Estimates, from a fitted model

# ML-estimated lattice contribution to the thermal conductivity [W/(m K)]; ML-estimated thermal conductivity [W/(m K)]
PrS2P2: 2.7, 1.72
Sr0.94Fe4Sb11.9592N0.1208: 1.6, 1.75
Li0.9Na0.1CdPS4: 1.7, 1.53
Mg0.9Sr0.1O: 11, 8.0
Al0.69In0.31CuTe2: 4.0, 2.65
Ba0.0196Ca0.9604Fe4As12.08: 3.7, 3.24
CaBi3: 1.3, 15.0
SrNiTe2Se: 1.3, 4.15